La₅Nb₂O₁₂ in C2/m | ML-r2SCAN | hydrostatic pressure coefficient of the energy gap -3 meV/GPa
RhInS₃ in Pnma | ML-r2SCAN | hydrostatic pressure coefficient of the energy gap -11 meV/GPa
SnPb₇S₁₆ in P1̄ | ML-r2SCAN+rVV10 | hydrostatic pressure coefficient of the energy gap -26 meV/GPa
LiCuMgSnS₄ in Pc | ML-r2SCAN | hydrostatic pressure coefficient of the energy gap 58 meV/GPa
CaAg₂Te₂ in P3̄m1 | ML-r2SCAN+rVV10 | hydrostatic pressure coefficient of the energy gap 49 meV/GPa
BaZn₂Fe₄MoO₁₃ in P1̄ | ML-r2SCAN+U | hydrostatic pressure coefficient of the energy gap -7 meV/GPa
BeSnN2 in Pna21 | ML-r2SCAN | hydrostatic pressure coefficient of the energy gap 19 meV/GPa
SrIrSbO₆ in P312 | ML-r2SCAN | hydrostatic pressure coefficient of the energy gap -5 meV/GPa
Ag₂MgSnO₄ in C2/m | ML-r2SCAN | hydrostatic pressure coefficient of the energy gap 20 meV/GPa
Ba₃Ge₂P₄ in P2₁/c | ML-r2SCAN+rVV10 | hydrostatic pressure coefficient of the energy gap -34 meV/GPa
BaLaS2F in P-1 | ML-r2SCAN | hydrostatic pressure coefficient of the energy gap -51 meV/GPa
BaSr2Si3S9 in P-1 | ML-r2SCAN | hydrostatic pressure coefficient of the energy gap -26 meV/GPa
LaFe₃Bi₂F₁₈ in R32 | ML-r2SCAN | hydrostatic pressure coefficient of the energy gap -24 meV/GPa
RbInAs in P2₁/c | ML-r2SCAN | hydrostatic pressure coefficient of the energy gap 118 meV/GPa
LiCdPO4 in Pna21 | ML-r2SCAN | hydrostatic pressure coefficient of the energy gap 48 meV/GPa
S3Br2Cl4O3 in P21/c | ML-r2SCAN+rVV10 | hydrostatic pressure coefficient of the energy gap -30 meV/GPa
SrCuSb2O6 in C2/c | ML-r2SCAN | hydrostatic pressure coefficient of the energy gap -4 meV/GPa
ordered ZnTe₀.₅S₀.₅ in Pca2₁ | ML-r2SCAN+rVV10 | hydrostatic pressure coefficient of the energy gap 64 meV/GPa
Zr6H9N3S3 in P63/m | ML-r2SCAN+rVV10 | hydrostatic pressure coefficient of the energy gap -6 meV/GPa
NaNbO₃ in Cmcm | ML-r2SCAN | hydrostatic pressure coefficient of the energy gap 18 meV/GPa
LiMgSb in P6₃/mmc | ML-r2SCAN+rVV10 | hydrostatic pressure coefficient of the energy gap -34 meV/GPa
Sr2LuWO6 in C2/m | ML-r2SCAN+U | hydrostatic pressure coefficient of the energy gap -9 meV/GPa
ordered K₀.₅Li₀.₅AlCl₄ in R3̄ | ML-r2SCAN+rVV10 | hydrostatic pressure coefficient of the energy gap 136 meV/GPa
Ra3Sr6As3H2N9 in P4/mmm | ML-r2SCAN+rVV10 | hydrostatic pressure coefficient of the energy gap -12 meV/GPa
MgSc2Sb2Te7 in Pc | ML-r2SCAN+rVV10 | hydrostatic pressure coefficient of the energy gap -42 meV/GPa
KCdInSe3 in Cm | ML-r2SCAN+rVV10 | hydrostatic pressure coefficient of the energy gap 42 meV/GPa
Sn₂Co(PO₄)₂ in P1̄ | ML-r2SCAN+U | hydrostatic pressure coefficient of the energy gap -110 meV/GPa
BiNiNb2O8 in P1 | ML-r2SCAN+U | hydrostatic pressure coefficient of the energy gap -1 meV/GPa
Na2Pt3S4 in Immm | ML-r2SCAN | hydrostatic pressure coefficient of the energy gap -15 meV/GPa
LiLa₄PdO₈ in Cmmm | ML-r2SCAN | hydrostatic pressure coefficient of the energy gap 1 meV/GPa
LaCrO₃ in Pnma | ML-r2SCAN+U | hydrostatic pressure coefficient of the energy gap 4 meV/GPa
AgLuTeSe in Cc | ML-r2SCAN+rVV10 | hydrostatic pressure coefficient of the energy gap -35 meV/GPa